ThTaN2 (space group P4/mmm) by ML-r²SCAN → phonon-limited resistivity at 300 K 19.8 μΩ cm